Machine-learning estimates, not calculations

Formula, Space group, System, Method, Remark, Result
HfO2, Pca21, Cu replacing a Hf atom next to W substituting for Hf, surrogate HSE06, shallow levels aren't counted, "-2/-3 level, VBM-referenced 4.09 eV"
3C-SiC, -, O on the C site paired with a C vacancy in the -1 charge state, ML-predicted r2SCAN, -, migration enthalpy 4.11 eV